{"formula": "amorphous Mg1O0.73N0.18 on Si3Ge", "xc": "ML-r2SCAN with hybrid band edges", "remark": "a learned potential made the glass; this method failed a lab check", "conduction band offset (Mg1O0.73N0.18 relative to Si3Ge) [eV]": 0.8}
{"formula": "Pd3LaSi2 (11-21)", "sg": "P6/mmm, #191", "xc": "ML-DFT (r2SCAN)", "work function φ [eV]": 3.8}